ML-DFT-r2SCAN gives orthorhombic Zn₂Pd₈S [Immm] a width of the hyperbolic frequency range of 0.000 eV.

ML-DFT-r2SCAN gives orthorhombic Ga₆Sc₅Ti [Cmmm] a width of the hyperbolic frequency range of 0.000 eV.

ML-DFT-r2SCAN gives hexagonal ScB₃ [P6/mmm] a width of the hyperbolic frequency range of 0.000 eV.

ML-DFT-r2SCAN gives monoclinic CuPb₂Ge₃ [C2/c] a width of the hyperbolic frequency range of 0.000 eV.

ML-DFT-r2SCAN predicts that tetragonal CuCo₂Zr [P4/mmm] has a width of the hyperbolic frequency range of 0.000 eV.

ML-DFT-r2SCAN predicts that hexagonal AuAgBa [P-6m2] has a width of the hyperbolic frequency range of 0.000 eV.

ML-DFT-r2SCAN predicts that tetragonal Cu₃ScLa₂Ge₄ [P-4m2] has a width of the hyperbolic frequency range of 0.000 eV.

ML-DFT-r2SCAN gives monoclinic AuRh₂Ge₄ [C2/m] a width of the hyperbolic frequency range of 0.000 eV.